Properties predicted by machine learning for materials that may not exist (not first-principles results)

| formula | functional | interfacial energy [J/m^2] |
|---|---|---|
| Zr2Ga on c-BN(001) | ML-r2SCAN | 2.71 |
| CoAl contact to 4H-SiC(000$\bar{1}$) | ML-r2SCAN | 1.69 |
| ZrIr$_2$ contact to Ga$_2$AsP(110) | ML-r2SCAN | 0.67 |
| ZrAl$_3$ contact to Ga$_2$AsSb(001) | ML-r2SCAN | 0.87 |
| Ni$_3$B contact to 6H-SiC(000$\bar{1}$) | ML-r2SCAN | 1.49 |
| Lu$_5$Si$_3$ contact to CdSe(000$\bar{1}$) | ML-r2SCAN | -1.37 |
| NbS contact to GaAs(110) | ML-r2SCAN | 0.35 |
| Ta2AlC on Ga2AsP(110) | ML-r2SCAN | 0.61 |
| Pd contact to BAs(110) | ML-r2SCAN | -0.54 |
| Cu2Sb on CdTe(001) | ML-r2SCAN | 0.52 |
| TiSe contact to BeTe(110) | ML-r2SCAN | 0.52 |
| CuAl$_2$ contact to N-terminated diamond(100) | ML-r2SCAN | 1.85 |
| ZrIr$_3$ contact to BeTe(110) | ML-r2SCAN | 0.79 |
| V$_2$H contact to Ga$_2$AsP(001) | ML-r2SCAN | 0.65 |
| YSi contact to AlN(0001) | ML-r2SCAN | 1.81 |
| AuGa$_2$ contact to AlN(10$\bar{1}$0) | ML-r2SCAN | 1.73 |